Estimated by a model fitted to DFT

P-3m1 SiTe2(10-10) on I4/mmm Dy2O2Te(101) / estimated r2SCAN+rVV10 (remark: this method failed a lab check: work of separation) / ideal work of separation (W_sep) 0.58 J m⁻²
tetragonal W₂B(001) on top of cubic Fe₃Si(110) / estimated r2SCAN+rVV10 / ideal work of separation (W_sep) 5.2 J m⁻²
R-3m HgIn(10-14) on Pmmn RuB2(100) / estimated r2SCAN+rVV10 / ideal work of separation (W_sep) 1.85 J m⁻²
Ti(0001) on O-ended PdCoO2(0001) (delafossite structure) / estimated r2SCAN+rVV10 (remark: this method has passed no lab check, and failed one on pairs that react) / separation work 6.94 J m⁻²
Li(110)/Ta-terminated Ta₂AlC(0001) (211 MAX structure) / estimated r2SCAN+rVV10 (remark: this method has passed no lab check, and failed one on pairs that react) / separation work 2.31 J m⁻²
cubic LaTe(100) on top of tetragonal ZrS(001) / estimated r2SCAN+rVV10 / ideal work of separation (W_sep) 0.77 J m⁻²
monoclinic ZrSe₃(001) on top of triclinic HfZrO₄(001) [baddeleyite (001)] / estimated r2SCAN+rVV10 / ideal work of separation (W_sep) 0.39 J m⁻²
cubic Al(111) on top of cubic TmIn₃(111) / estimated r2SCAN+rVV10 / ideal work of separation (W_sep) 1.58 J m⁻²
Sr(111)/NbN(001) (rock salt structure) / estimated r2SCAN+rVV10 (remark: this method has passed no lab check, and failed one on pairs that react) / separation work 1.19 J m⁻²
monoclinic XeF₄(10-2) on top of tetragonal InGaP₂(001) [zincblende (100)] / estimated r2SCAN+rVV10 / ideal work of separation (W_sep) 1.67 J m⁻²
Pm-3n W(111) on P6/mmm YGa2(0001) / estimated r2SCAN+rVV10 / ideal work of separation (W_sep) 4.32 J m⁻²
I4/mmm Mn2Au(001) on Fm-3m Pt(111) / estimated r2SCAN+rVV10 / ideal work of separation (W_sep) 4.44 J m⁻²
Fm-3m ZrC(100) on Pm-3n Mo3Ga(100) / estimated r2SCAN+rVV10 / ideal work of separation (W_sep) 2.74 J m⁻²
monoclinic Al₂O₃(100) on top of tetragonal ZnGeP₂(101) / estimated r2SCAN+rVV10 / ideal work of separation (W_sep) 0.35 J m⁻²
W(110) on Mo2N(001) (anti-anatase structure) / estimated r2SCAN+rVV10 (remark: this method has passed no lab check, and failed one on pairs that react) / separation work 4.49 J m⁻²
tetragonal In(001) on top of monoclinic Pd₅B₂(201) / estimated r2SCAN+rVV10 / ideal work of separation (W_sep) 2.75 J m⁻²
hexagonal TaSi₂(0001) on top of cubic ThN(111) / estimated r2SCAN+rVV10 / ideal work of separation (W_sep) 3.4 J m⁻²
Hf(0001)/NaCl(110) (rock salt structure) / estimated r2SCAN+rVV10 (remark: this method failed a lab check: a work of adhesion's change between two substrates) / separation work 0.76 J m⁻²
tetragonal Mn₂Au(110) on top of hexagonal TaGe₂(10-11) / estimated r2SCAN+rVV10 / ideal work of separation (W_sep) 2.45 J m⁻²
tetragonal NbGa₃(101) on top of tetragonal VNi₃(001) / estimated r2SCAN+rVV10 / ideal work of separation (W_sep) 4.03 J m⁻²
Pna21 MgSiN2(010) on Fm-3m Rb2TeCl6(100) / estimated r2SCAN+rVV10 / ideal work of separation (W_sep) 0.35 J m⁻²
tetragonal MoO₂(100) on top of cubic ScSe(100) / estimated r2SCAN+rVV10 / ideal work of separation (W_sep) 1.94 J m⁻²
cubic Pt(111) on top of rhombohedral IrF₃(0001) / estimated r2SCAN+rVV10 (remark: this method failed a lab check: work of separation) / ideal work of separation (W_sep) 1.92 J m⁻²
cubic NiMnSb(111) on top of cubic Cu(111) / estimated r2SCAN+rVV10 / ideal work of separation (W_sep) 2.84 J m⁻²